Properties predicted by machine learning (not first-principles results)

We ran ML-HSE06 hybrid DFT on a (10-11)-oriented Mg2BaS3 surface (P63/mcm, No. 193) (from the bulk band edges) and found that its E_vac − E_VBM is 5.10 eV.
We ran ML-r2SCAN meta-GGA on the (13-1) surface of Rb2AcNb3N2O7 (P1) (from the bulk band edges) and found that its E_vac − E_VBM is 4.83 eV.